YScO3/Ca0.5Pb0.5HfO3 heterojunction on a (001) KNbO3 substrate | an ML model of a dielectric-dependent hybrid+SOC (remark: this method failed a lab check) | ΔEc (second layer relative to the first layer): -1.34 eV
Ca0.5Pb0.5Zr0.5Ge0.5O3/SrGeO3 heterojunction on a (001) BaTiO3 substrate | an ML model of a dielectric-dependent hybrid+SOC (remark: this method failed a lab check) | ΔEc (second layer relative to the first layer): -3.08 eV
Sr0.5Pb0.5Zr0.25Ti0.75O3/PbTiO3 heterojunction on a (001) GdScO3 substrate | an ML model of a dielectric-dependent hybrid+SOC (remark: this method failed a lab check) | ΔEc (second layer relative to the first layer): -0.11 eV
YAlO3/Ba0.5Sr0.5TiO3 heterojunction on a (001) LaAlO3 substrate | an ML model of a dielectric-dependent hybrid+SOC (remark: this method failed a lab check) | ΔEc (second layer relative to the first layer): -3.26 eV
β-(Al0.75In0.25)2O3/β-AlGaO3 heterojunction on a (−201) β-AlIn0.25Ga0.75O3 substrate | an ML model of a dielectric-dependent hybrid+SOC (remark: this method failed a lab check) | ΔEc (second layer relative to the first layer): -0.16 eV
β-Al0.75In0.25GaO3/β-Al0.5In0.25Ga1.25O3 heterojunction on a (−201) β-Al1.25In0.5Ga0.25O3 substrate | an ML model of a dielectric-dependent hybrid+SOC (remark: this method failed a lab check) | ΔEc (second layer relative to the first layer): -0.23 eV
Sr0.5Pb0.5ZrO3/KTa0.5Nb0.5O3 heterojunction on a (001) La0.5Bi0.5InO3 substrate | an ML model of a dielectric-dependent hybrid+SOC (remark: this method failed a lab check) | ΔEc (second layer relative to the first layer): -1.95 eV
SrHfO3/Ba0.5Sr0.5TiO3 heterojunction on a (001) Ba0.5Sr0.5TiO3 substrate | an ML model of a dielectric-dependent hybrid+SOC (remark: this method failed a lab check) | ΔEc (second layer relative to the first layer): -2.29 eV
β-AlGaO3/β-(Al0.75Ga0.25)2O3 heterojunction on a (010) β-Al0.5Ga1.5O3 substrate | an ML model of a dielectric-dependent hybrid+SOC (remark: this method failed a lab check) | ΔEc (second layer relative to the first layer): 0.39 eV
Ba0.5Ca0.5TiO3/SrZr0.75Ti0.25O3 heterojunction on a (001) KTa0.25Nb0.75O3 substrate | an ML model of a dielectric-dependent hybrid+SOC (remark: this method failed a lab check) | ΔEc (second layer relative to the first layer): 0.92 eV
β-Al1.25In0.25Ga0.5O3/β-(Al0.375Ga0.625)2O3 heterojunction on a (010) β-Al0.25Ga1.75O3 substrate | an ML model of a dielectric-dependent hybrid+SOC (remark: this method failed a lab check) | ΔEc (second layer relative to the first layer): 0.05 eV
CaTi0.5Ge0.5O3/SrSn0.5Ti0.5O3 heterojunction on a (001) SrTiO3 substrate | an ML model of a dielectric-dependent hybrid+SOC (remark: this method failed a lab check) | ΔEc (second layer relative to the first layer): 0.30 eV
SrZrO3/Sr0.5Ca0.5Zr0.5Hf0.5O3 heterojunction on a (001) PrScO3 substrate | an ML model of a dielectric-dependent hybrid+SOC (remark: this method failed a lab check) | ΔEc (second layer relative to the first layer): 0.30 eV
LaAl0.75Sc0.25O3/PbZr0.5Sn0.5O3 heterojunction on a (001) KNbO3 substrate | an ML model of a dielectric-dependent hybrid+SOC (remark: this method failed a lab check) | ΔEc (second layer relative to the first layer): -2.10 eV
LaAl0.5Sc0.5O3/La0.5Y0.5Al0.75Lu0.25O3 heterojunction on a (001) Ba0.5Pb0.5Zr0.5Ge0.5O3 substrate | an ML model of a dielectric-dependent hybrid+SOC (remark: this method failed a lab check) | ΔEc (second layer relative to the first layer): 0.52 eV
β-(Al0.625Ga0.375)2O3/β-(Al0.375Ga0.625)2O3 heterojunction on a (010) β-Al0.25Ga1.75O3 substrate | an ML model of a dielectric-dependent hybrid+SOC (remark: this method failed a lab check) | ΔEc (second layer relative to the first layer): -0.53 eV
PbHf0.25Ti0.75O3/BaHf0.25Ti0.75O3 on LaScO3(001) | an ML model of a dielectric-dependent hybrid+SOC (remark: this method failed a lab check) | ΔEc (second layer relative to the first layer): 0.05 eV
β-(Al0.375Ga0.625)2O3/β-(Al0.75Ga0.25)2O3 heterojunction on a (010) β-Ga2O3 substrate | an ML model of a dielectric-dependent hybrid+SOC (remark: this method failed a lab check) | ΔEc (second layer relative to the first layer): 0.69 eV
β-Al0.25In0.5Ga1.25O3/β-Ga2O3 heterojunction on a (001) β-Al0.25In0.5Ga1.25O3 substrate | an ML model of a dielectric-dependent hybrid+SOC (remark: this method failed a lab check) | ΔEc (second layer relative to the first layer): 0.03 eV
PbSnO3/CaZrO3 heterojunction on a (001) Ba0.5Sr0.5HfO3 substrate | an ML model of a dielectric-dependent hybrid+SOC (remark: this method failed a lab check) | ΔEc (second layer relative to the first layer): 2.14 eV
La0.5Bi0.5LuO3/PbHfO3 on BaSnO3(001) | an ML model of a dielectric-dependent hybrid+SOC (remark: this method failed a lab check) | ΔEc (second layer relative to the first layer): -0.71 eV
β-Al0.75Ga1.25O3/β-AlGaO3 on β-Al1.25In0.5Ga0.25O3(−201) | an ML model of a dielectric-dependent hybrid+SOC (remark: this method failed a lab check) | ΔEc (second layer relative to the first layer): 0.25 eV
β-Al0.75In0.25GaO3/β-(Al0.625Ga0.375)2O3 heterojunction on a (010) β-Al0.75Ga1.25O3 substrate | an ML model of a dielectric-dependent hybrid+SOC (remark: this method failed a lab check) | ΔEc (second layer relative to the first layer): 0.87 eV
LaAl0.75Sc0.25O3/PbZr0.25Ge0.75O3 on PbHfO3(001) | an ML model of a dielectric-dependent hybrid+SOC (remark: this method failed a lab check) | ΔEc (second layer relative to the first layer): -2.00 eV
NaSbO3/CaHf0.25Ti0.75O3 heterojunction on a (001) La0.5Y0.5ScO3 substrate | an ML model of a dielectric-dependent hybrid+SOC (remark: this method failed a lab check) | ΔEc (second layer relative to the first layer): 1.69 eV
β-AlGaO3/β-(Al0.75Ga0.25)2O3 heterojunction on a (010) β-Ga2O3 substrate | an ML model of a dielectric-dependent hybrid+SOC (remark: this method failed a lab check) | ΔEc (second layer relative to the first layer): 0.38 eV
BiScO3/SrZr0.25Ti0.75O3 heterojunction on a (001) SrTiO3 substrate | an ML model of a dielectric-dependent hybrid+SOC (remark: this method failed a lab check) | ΔEc (second layer relative to the first layer): -0.75 eV
BaTiO3/Ba0.5Sr0.5TiO3 heterojunction on a (001) LaScO3 substrate | an ML model of a dielectric-dependent hybrid+SOC (remark: this method failed a lab check) | ΔEc (second layer relative to the first layer): 0.05 eV
PbHfO3/BaTiO3 heterojunction on a (001) BaTiO3 substrate | an ML model of a dielectric-dependent hybrid+SOC (remark: this method failed a lab check) | ΔEc (second layer relative to the first layer): -0.38 eV
Ba0.5Pb0.5Zr0.25Ti0.75O3/PbHfO3 on SrTiO3(001) | an ML model of a dielectric-dependent hybrid+SOC (remark: this method failed a lab check) | ΔEc (second layer relative to the first layer): 0.52 eV
KSbO3/K0.5Na0.5SbO3 heterojunction on a (001) PbTiO3 substrate | an ML model of a dielectric-dependent hybrid+SOC (remark: this method failed a lab check) | ΔEc (second layer relative to the first layer): 0.57 eV
KTa0.75Nb0.25O3/KNbO3 heterojunction on a (001) NdGaO3 substrate | an ML model of a dielectric-dependent hybrid+SOC (remark: this method failed a lab check) | ΔEc (second layer relative to the first layer): -0.46 eV